Surrogate-model predictions

4H-silicon carbide, vanadium diffusing interstitially, +2 charge state
functional: estimated r2SCAN meta-GGA
migration barrier: 3.13 eV

hexagonal lanthanum oxide, Ag diffusing interstitially, +2 charge state
functional: estimated HSE06 hybrid DFT
migration barrier: 0.99 eV

corundum alumina, Mo diffusing interstitially, +6 charge state
functional: ML-predicted r2SCAN meta-GGA
migration barrier: 4.88 eV